# Properties predicted by machine learning for known or invented materials (not calculations)

* triclinic C10H14CdN4O4 (P-1): ML-r2SCAN+rVV10 hole mass 9 m_e
* Mo2PdPt (I4/mmm): ML-r2SCAN plasma frequency 6.1 eV
* tetragonal KMgF4 (I4/mcm), at a temperature of 300 K: ML-r2SCAN isotopically pure lattice thermal conductivity 2.4 W/(m K)
* monoclinic RbNbCl6 (C2/c): ML-r2SCAN+rVV10 hole mass 5 m_e
* orthorhombic Y11Ag4In9 (Cmmm): ML-r2SCAN predicted band gap 0.0 eV
* monoclinic P2S3 (P2_1/c): ML-r2SCAN+D4 formation energy -0.2 eV per atom
* orthorhombic MgFeOSe(010) slab (Cmc2_1), from the bulk band edges: ML-HSE06 ionization energy 5.4 eV
* Ca7MgZn16Sb16 (P3m1), (0001) surface: ML-r2SCAN surface energy 0.4 J/m²
* tetragonal HfRhCu2 (I4/mmm): ML-r2SCAN+rVV10 formation energy -0.4 eV per atom
* tetragonal TbPO4 (I4_1/amd), Mg replacing Tb, in the growth regime where the defect forms most readily: ML-r2SCAN with HSE06 band edges (remark: further charges may be stable) formation energy with Fermi level in mid gap -0.5 eV
* monoclinic Ti2CoP2N2O7 (C2/m): ML-r2SCAN+U electronic permittivity 4.5
* K2Li3GaMoO7 (Pm): ML-HSE06 electronic permittivity 2.9
* amorphous Tm2O3 on GaAs: ML-r2SCAN with hybrid band edges (remark: a learned potential made the glass; this method failed a lab check; 4f levels left out) electron barrier 1.8 eV
* P42/mnm TiO2(110) on P3221 SiO2(10-10), fit 3: ML-r2SCAN+rVV10 with HSE06 band edges valence offset (film less substrate) 1.0 eV
* monoclinic Zn2BeO3 (Cc): ML-r2SCAN+rVV10 hole mass 1.8 m_e
* orthorhombic Zr3Nb6Al2GaC3 (Cmcm): ML-r2SCAN formation energy -0.6 eV per atom
* a-Nb32Ag4Te34Se30 (at.%): ML-r2SCAN+rVV10 (remark: a learned potential made the glass) Young's modulus 37 GPa
* monoclinic In2Ga2AsN3(100) slab (C2): ML-r2SCAN surface energy 1.3 J/m²
* monoclinic CuRhSe2 (P2_1/m), Se_Rh + Rh_Se antisite pair, charge: 0: ML-r2SCAN+rVV10 energy to exchange two nearby atoms 3.3 eV
* monoclinic Li3Ag2B5O10 (P2_1/c): ML-r2SCAN electronic permittivity 3.0
* Al3Ag on amorphous Al2O3: ML-r2SCAN (remark: a learned potential made the glass; this method failed a lab check) effective work function 3.6 eV
* Ca2RhIr4B4 (Fmmm): ML-r2SCAN plasma frequency 3.3 eV
* orthorhombic Pa(O2)(P2O6) (Cmce): ML-r2SCAN+rVV10 (remark: without LO-TO splitting) highest zone-center phonon 1282 cm⁻¹
* hexagonal Li2GeS3 (P6_1): ML-r2SCAN electronic permittivity by r2SCAN 4.4